Estimates, from a fitted model

ML-estimated band gap [eV]:
rubidium strontium fluoride | 10.25
Sr2GaNbS6 | 1.83
EuTlPS4 | 2.20
Cd4SiSe4.8S1.2Ni0.005 | 2.20
Eu9H7MoI2 | 1.17
Mn3CsO8 | 1.11
CdHoKSe3 | 2.50
TbCr0.85Mo0.15O3 | 2.49
Al0.9In0.1P | 2.46
SrErTlSe3 | 2.02
Nd8CrTe13Cl | 0.68
BaGeCdO4 | 3.87
La2Ti4O11 | 3.48
Mg5O10As2 | 5.88
CdI6Rb4 | 4.11
Cu2Zn0.44Cd0.56SnS4 | 1.39
cubic Ba0.85Sr0.15B6 (Pm-3m, #221) | 2.26
ScLiTe2 | 1.16
AgLiC2S2N2 | 3.82
Be2GeS2Te2 | 1.54
Mn2.94Co0.06Ta2O8 | 3.09
CoEu2PSe7 | 1.13
K0.1Na0.9InTe2O6 | 4.07
YbSe0.97O0.03 | 1.35